Output of a DFT surrogate for real and hypothetical materials (not calculations).

The (211) surface of LaSb in Pm-3m was studied in ML-r2SCAN+rVV10, where its work function equals 3.34 eV.
Within ML-r²SCAN, a (0001)-oriented surface of hexagonal B2 Ir3 Pr1 in No. 191 is found to have a work function of 3.25 eV.
The (01-12) surface of La3S2 in R-3m was studied in ML-r²SCAN, where its work function equals 2.48 eV.
The (3 0 1) surface plane of V<sub>13</sub>Si<sub>2</sub> in P4<sub>2</sub>/mnm was studied in ML-GGA-PBEsol, where its work function equals 4.04 eV.